Machine-learning estimates, not calculations

α-Al2O3, Cr_int in the +1 charge state | ML-estimated r2SCAN | kinetic barrier to long-range diffusion: 3.22 eV
monoclinic HfO2, Ti on Hf's site next to interstitial H | ML-predicted HSE06 | neutral complex dissociation energy: 2.28 eV
rutile SnO2 (P42/mnm), nearest-neighbour pair of the Sr_Sn substitutional defect and the Ga-on-Sn substitution | estimated HSE06 (remark: shallow levels aren't counted) | transition level below conduction band (-1/-2): 1.31 eV
Hf0.5Zr0.5O2 in hafnia's polar orthorhombic form, with Hf and Zr in alternate (001) planes, F replacing an O atom paired with substitutional P on the Hf sublattice | ML-HSE06 | binding energy (positive if they attract) (F_O(+1) + P_Hf(+1) → F_O–P_Hf(+2)): 0.34 eV
h-BN, H_i defect and substitutional Zn on the B site on neighbouring sites | surrogate HSE06 (remark: shallow levels aren't counted) | transition level above valence band (0/-2): 4.6 eV
wurtzite GaN (P63mc), W at a Ga site next to a Ni_i interstitial | ML-predicted HSE06 | binding energy (positive if they attract) (Fermi level at mid-gap): 0.05 eV
4H-carborundum, defect pair of vanadium on the silicon site and indium on the carbon site | ML-predicted hybrid DFT (HSE06) (remark: shallow levels aren't counted) | (+/0) CTL above the VBM: 0.93 eV
β-Si3N4, Fe_Si substitutional defect immediately neighbouring substitutional Ta on the Si site | ML-predicted HSE06 (remark: shallow levels aren't counted) | thermodynamic charge transition level (-2/-3) from the valence band: 5.61 eV
2H-WS2 (P63/mmc), Sb on W's site next to Ti on W's site | ML-HSE06 | association energy for Sb_W(-1) + Ti_W(0) → Sb_W–Ti_W(-1): 0.04 eV
GaAs (F-43m), Ba hopping via vacancies, zinc-blende, on Ga's site, paired with a vacancy of Ga, charge -4 | ML-estimated r2SCAN | migration enthalpy: 2.37 eV
silicon, sulfur in place of one silicon atom next to a Na_i interstitial | estimated HSE06 | fixed-charge binding energy (q = +2): -0.14 eV
bixbyite Y2O3, complex of fluorine replacing an oxygen atom and lutetium on the yttrium site | surrogate HSE06 (remark: shallow levels aren't counted) | location of ε(0/-1) above the valence band edge: 5.12 eV
ZnS (F-43m), interstitial Se diffusion, zinc-blende, charge +2 | ML-r2SCAN | kinetic barrier to long-range diffusion: 0.96 eV
zircon, ZrSiO4, S occupying one O site and Ti on the Zr sublattice side by side | surrogate HSE06 | complex binding energy, S_O(0) + Ti_Zr(0) → S_O–Ti_Zr(0): 0.47 eV
rhombohedral LaAlO3, nearest-neighbor pair of Si replacing an Al atom and Li replacing an Al atom | ML-predicted HSE06 | binding energy for Li_Al(-2) + Si_Al(+1) → Li_Al–Si_Al(-1): 0.46 eV
CaF2 (Fm-3m), C on F's site next to interstitial O | ML-predicted HSE06 (remark: shallow levels aren't counted) | transition level above valence band (+1/0): 4.95 eV
AlN (P63mc), Sb_Al-V_Al pair in charge state -1, wurtzite | surrogate r2SCAN | energy barrier for diffusion (excluding formation): 2.96 eV
quartz-type GeO2, interstitial Lu atom with charge +3 | ML-predicted r2SCAN | migration barrier: 0.67 eV
cubic diamond (C), complex of a carbon interstitial and a chromium atom at an interstitial site | ML-estimated HSE06 (remark: shallow levels aren't counted) | +1/0 thermodynamic level (from VBM): 2.64 eV
bixbyite In2O3 (Ia-3), Fe on In's site next to Ti on In's site | estimated HSE06 | fixed-charge binding energy for Fe_In(-1) + Ti_In(+1) → Fe_In–Ti_In(0): 0.47 eV
orthorhombic Si2N2O, Li interstitial in the first coordination shell of Nb substituting for Si | ML-predicted HSE06 (remark: shallow levels aren't counted) | +1/0 thermodynamic level (from VBM): 3.29 eV
hexagonal La2O3, chlorine atom at an interstitial site beside strontium in place of one lanthanum atom | surrogate HSE06 (remark: shallow levels aren't counted) | transition level above valence band (+1/0): 0.69 eV
α-quartz SiO2, vacancy on the Si sublattice immediately neighbouring an interstitial H atom | surrogate HSE06 | binding energy (positive if they attract) (between neutral defects): 4.84 eV
orthorhombic YF3, interstitial Pt atoms in charge state +2 | ML-predicted HSE06 | migration barrier: 2.08 eV